Formula & Functional & Remark & Work of separation [J m-2] \\
\hline
bilayer WSe₂ & ML-r2SCAN+rVV10 & this method failed a lab check & 0.350 \\
bilayer CaZr₂N₂H₁₀ & ML-r2SCAN+rVV10 & this method failed a lab check & 0.413 \\
bilayer Co(OH)₂ & ML-r2SCAN+rVV10 & this method failed a lab check & 0.621 \\
bilayer GeRuS₄ & ML-r2SCAN+rVV10 & this method failed a lab check & 0.327 \\
bilayer Ti₅P₂Te₄ & ML-r2SCAN+rVV10 & this method failed a lab check & 0.379 \\
bilayer AcI₃ & ML-r2SCAN+rVV10 & this method failed a lab check & 0.207 \\
bilayer Cr₃S₄ & ML-r2SCAN+rVV10 & this method failed a lab check & 0.366 \\
bilayer MnSb₂F₁₂ & ML-r2SCAN+rVV10 & this method failed a lab check & 0.279 \\
bilayer ZrNI & ML-r2SCAN+rVV10 & this method failed a lab check & 0.261 \\
bilayer NaSnAsO3F(OH) & ML-r2SCAN+rVV10 & this method failed a lab check & 0.538 \\
bilayer Ta₃I₈ & ML-r2SCAN+rVV10 & this method failed a lab check & 0.251 \\
bilayer Pd₅AlI₂ & ML-r2SCAN+rVV10 & this method failed a lab check & 0.385 \\
bilayer VOBr2 & ML-r2SCAN+rVV10 & this method failed a lab check & 0.235 \\
bilayer NbS₃ & ML-r2SCAN+rVV10 & this method failed a lab check & 0.337 \\
bilayer NbTe₃ & ML-r2SCAN+rVV10 & this method failed a lab check & 0.409 \\
bilayer TaMoTe5 & ML-r2SCAN+rVV10 & this method failed a lab check & 0.369 \\
bilayer GeSn₂Br₄ & ML-r2SCAN+rVV10 & this method failed a lab check & 0.250 \\
bilayer Fe₂Te₅ & ML-r2SCAN+rVV10 & this method failed a lab check & 0.424 \\
bilayer SrTl₂S₄ & ML-r2SCAN+rVV10 & this method failed a lab check & 0.371 \\
bilayer SnBi2Se4 & ML-r2SCAN+rVV10 & this method failed a lab check & 0.297 \\
bilayer CdSn₂O₂Cl₂ & ML-r2SCAN+rVV10 & this method failed a lab check & 0.337 \\
bilayer As₂TeO₆ & ML-r2SCAN+rVV10 & this method failed a lab check & 0.422 \\
bilayer CrSnS3 & ML-r2SCAN+rVV10 & this method failed a lab check & 0.327 \\
bilayer BaTa₂F₁₂ & ML-r2SCAN+rVV10 & this method failed a lab check & 0.299 \\